Estimates for ideal, clean interfaces

compound & method & remark & result \\
\hline
orthorhombic Ti$_{6}$Ge$_{5}$(011) grown on tetragonal Gd$_{2}$BiO$_{2}$(103) & surrogate r2SCAN+rVV10 & - & work of separation (WoS) 2.2 J m-2 \\
hexagonal NbN(10$\bar{1}$1) grown on cubic GeTe(100) & surrogate r2SCAN+rVV10 & this method failed a lab check: work of separation & work of separation (WoS) 2.5 J m-2 \\
hexagonal MoP(10$\bar{1}$1) grown on tetragonal Ti$_{5}$Te$_{4}$(110) & surrogate r2SCAN+rVV10 & - & work of separation (WoS) 1.8 J m-2 \\
tetragonal Fe$_{2}$B(001) grown on cubic Au(111) & surrogate r2SCAN+rVV10 & - & work of separation (WoS) 3.2 J m-2 \\
rhombohedral SbI$_{3}$(0001) grown on rhombohedral UO$_{2}$F$_{2}$(0001) & surrogate r2SCAN+rVV10 & - & work of separation (WoS) 0.2 J m-2 \\
hexagonal Tc(0001) grown on hexagonal Mg(10$\bar{1}$0) & surrogate r2SCAN+rVV10 & - & work of separation (WoS) 2.7 J m-2 \\
rhombohedral HgIn(11$\bar{2}$0) grown on cubic MgPd(110) & surrogate r2SCAN+rVV10 & - & work of separation (WoS) 1.8 J m-2 \\
hexagonal Re(10$\bar{1}$1) grown on tetragonal Hf$_{2}$Ge(101) & surrogate r2SCAN+rVV10 & - & work of separation (WoS) 5 J m-2 \\
monoclinic SrNb$_{2}$O$_{6}$(010) grown on cubic TlCl(110) & surrogate r2SCAN+rVV10 & - & work of separation (WoS) 0.7 J m-2 \\
Mg(0001) bonded to W$_{2}$C(101) & surrogate r2SCAN+rVV10 & this method has passed no lab check, and failed one on pairs that react & interfacial cleavage energy 2.7 J m-2 \\
Pnma SrRuO3(010) on P41212 MgAs4(100) & surrogate r2SCAN+rVV10 & this method failed a lab check: work of separation & work of separation (WoS) 1.4 J m-2 \\
Sb(0001) bonded to VN(110) & surrogate r2SCAN+rVV10 & this method has passed no lab check, and failed one on pairs that react & interfacial cleavage energy 1.3 J m-2 \\
P42/mnm CoGa3(001) on Cmcm HfGe2(010) & surrogate r2SCAN+rVV10 & - & work of separation (WoS) 2.8 J m-2 \\
R-3m CuRhO2(01-12) on P-4m2 HgCdTe2(100) [zincblende (110)] & surrogate r2SCAN+rVV10 & - & work of separation (WoS) 0.8 J m-2 \\
Pd(111) bonded to zinc blende-type SiC(110) & surrogate r2SCAN+rVV10 & this method failed its lab check & interfacial cleavage energy 3.8 J m-2 \\
cubic Cu(111) grown on cubic LuIr$_{2}$(100) & surrogate r2SCAN+rVV10 & - & work of separation (WoS) 3.5 J m-2 \\
orthorhombic YGe(010) grown on cubic GaSb(110) & surrogate r2SCAN+rVV10 & this method failed a lab check: work of separation & work of separation (WoS) 1.3 J m-2 \\
monoclinic Pt$_{6}$Si$_{5}$(001) grown on hexagonal Re(0001) & surrogate r2SCAN+rVV10 & - & work of separation (WoS) 4.4 J m-2 \\
Fm-3m Pt(110) on Fm-3m K2Pt(110) & surrogate r2SCAN+rVV10 & this method failed a lab check: work of separation & work of separation (WoS) 2.2 J m-2 \\
Zr(0001) bonded to VB(111) & surrogate r2SCAN+rVV10 & this method has passed no lab check, and failed one on pairs that react & interfacial cleavage energy 4.5 J m-2 \\
tetragonal CuAl$_{2}$(110) grown on hexagonal CdSe(0001)A & surrogate r2SCAN+rVV10 & this method failed a lab check: work of separation & work of separation (WoS) 1.3 J m-2 \\
I4/mcm Mo2B(211) on Im-3 IrP3(100) & surrogate r2SCAN+rVV10 & this method failed a lab check: work of separation & work of separation (WoS) 3.4 J m-2 \\
Sr(001) bonded to RhSi(110) & surrogate r2SCAN+rVV10 & this method has passed no lab check, and failed one on pairs that react & interfacial cleavage energy 2 J m-2 \\
hexagonal NbN(10$\bar{1}$0) grown on rhombohedral Ni$_{3}$S$_{2}$(01$\bar{1}$2) & surrogate r2SCAN+rVV10 & - & work of separation (WoS) 2.4 J m-2 \\